Estimated by a model fitted to DFT

Pm-3m SrMg(100) on I4/mcm KN3(001) by ML-r2SCAN+rVV10 (remark: this method failed a lab check: work of separation) -> work of separation 0.63 J/m²
tetragonal InGaAs₂(112) [zincblende (110)] covered by cubic Li(110) by ML-r2SCAN+rVV10 (remark: this method failed a lab check: work of separation) -> work of separation 1.73 J/m²
trigonal TiTe₂(0001) covered by cubic Ac(111) by ML-r2SCAN+rVV10 -> work of separation 1.59 J/m²
monoclinic Lu₂WO₆(100) covered by cubic ErMg(110) by ML-r2SCAN+rVV10 (remark: this method failed a lab check: work of separation) -> work of separation 2.49 J/m²
tetragonal CaMoO₄(112) covered by cubic Ba₃SnO(111) by ML-r2SCAN+rVV10 (remark: this method failed a lab check: work of separation) -> work of separation 1.11 J/m²
tetragonal Gd₂BiO₂(001) covered by cubic ScB₁₂(100) by ML-r2SCAN+rVV10 -> work of separation 3.11 J/m²
Cmcm CaAg(111) on P63/mmc NbSe2(0001) by ML-r2SCAN+rVV10 -> work of separation 1.84 J/m²
F-43m BeTe(100) on R-3m Ba2NF(10-14) by ML-r2SCAN+rVV10 -> work of separation 1.66 J/m²
Im-3m K(111) on I41/amd CaCrO4(100) by ML-r2SCAN+rVV10 (remark: this method failed a lab check: work of separation) -> work of separation 1.03 J/m²
cubic BaNbO₃(110) covered by tetragonal Pt₂Si(101) by ML-r2SCAN+rVV10 -> work of separation 1.5 J/m²
rhombohedral Pd₂₀Te₇(112̄0) covered by cubic Ta(110) by ML-r2SCAN+rVV10 -> work of separation 4.13 J/m²
cubic V(110) covered by cubic ZrRu(111) by ML-r2SCAN+rVV10 -> work of separation 4.82 J/m²
orthorhombic Ag₂BaSnS₄(100) covered by trigonal BaMg₂Bi₂(0001) by ML-r2SCAN+rVV10 -> work of separation 0.51 J/m²
orthorhombic Cr₃C₂(100) covered by cubic YB₆(110) by ML-r2SCAN+rVV10 -> work of separation 4.04 J/m²
monoclinic Pt₅Se₄(001) covered by cubic NdHg(110) by ML-r2SCAN+rVV10 -> work of separation 2.34 J/m²
cubic Na(110) covered by cubic ThN(100) by ML-r2SCAN+rVV10 -> work of separation 0.54 J/m²